## CsNaHgS2 in Cmme, No. 67
ML-r2SCAN+SOC results
valence-band spin-splitting constant: 0.0000 eV Å